| compound | method | remark | W_sep [J/m^2] |
|---|---|---|---|
| film of Re(0001) on Mg-terminated KMgF3(001) | ML-r2SCAN+rVV10 | this method failed a lab check | 0.6 |
| film of Au(111) on Ti2N(101) | ML-r2SCAN+rVV10 | this method failed a lab check | 3.1 |